Surrogate-model predictions

compound, case, theory, migration barrier [eV]
cubic BN, Au(i) with charge +1, ML-r2SCAN, 1.23
MgO, "+3 state of diffusing N interstitials, rock-salt", ML-HSE06, 1.43